formula  space group  theory  elastic constant (C66) [GPa]
Sr4Al3VO11  No. 2  ML-r²SCAN+U and HSE06  58